LaYIrAl in F4̄3m
functional: ML-r2SCAN meta-GGA
Im ε_inter at ħω = 5 eV: 9.6

SrAl₂Se₄ in P4/nbm, for T = 300 K
functional: ML-r2SCAN+rVV10
phonon thermal conductivity: 3.28 W m⁻¹ K⁻¹

BaLa₂Co₃O₉ in Amm2
functional: ML-r2SCAN meta-GGA
net spin moment: 0.128 μ_B/atom

Ti₆InSb in Amm2
functional: ML-r2SCAN meta-GGA
product of resistivity and electron mean free path along the most favourable axis: 27.7 ×10⁻¹⁶ Ω m²

PdSiTeO₆ in P3̄1c, for T = 300 K
functional: ML-r2SCAN+U
constant-volume heat capacity: 2.60 MJ/(m³ K)

MgCu₂BIr₂Pt₂ in Cmmm
functional: ML-r2SCAN meta-GGA
lightness in the CIE L*a*b* color space: 79.0

Na₃AcBr₆ in P2₁/c
functional: ML-r2SCAN+rVV10
θ_D (from mean phonon frequency): 186 K

Al₂P₃ in P3̄m1
functional: ML-r2SCAN meta-GGA
Im ε_inter at ħω = 5 eV: 14.9